Estimates from a network trained on simulations (not calculations).

With an ML model of a dielectric-dependent hybrid+SOC, we obtain for the Sr₀.₅Ca₀.₅SnO₃/KTaO₃ interface grown on GdScO₃(001) (remark: this method failed a lab check) an electron barrier from Sr₀.₅Ca₀.₅SnO₃ into KTaO₃ of -0.49 eV.